# A fitted model's guesses

compound	functional	remark	predicted Tauc gap [eV]
a-Al17.1Hf9.1La5.8Nb4.4O63.6	ML-r2SCAN with HSE06's shift	a learned potential made the glass; this method failed a lab check	4.63
amorphous Si94Mg6 oxide	ML-r2SCAN with HSE06's shift	a learned potential made the glass; this method failed a lab check	7.49
amorphous tungsten-phosphorus-selenium (24 at.% W, 8 at.% P and 68 at.% Se)	ML-r2SCAN with HSE06's shift	a learned potential made the glass; this method failed a lab check	1.69
amorphous germanium-tellurium-sulfur (49 at.% Ge, 34 at.% Te and 17 at.% S)	ML-r2SCAN with HSE06's shift	a learned potential made the glass; this method failed a lab check	0.45
amorphous Si97Sr3 oxide	ML-r2SCAN with HSE06's shift	a learned potential made the glass; this method failed a lab check	7.59
amorphous Ge33Se44Te23	ML-r2SCAN with HSE06's shift	a learned potential made the glass; this method failed a lab check	0.99
glassy HfO2-GeO2 (molar ratio 96:4)	ML-r2SCAN with HSE06's shift	a learned potential made the glass; this method failed a lab check	5.42
amorphous Si58Ti22K11B9 oxide	ML-r2SCAN with HSE06's shift	a learned potential made the glass; this method failed a lab check	4.75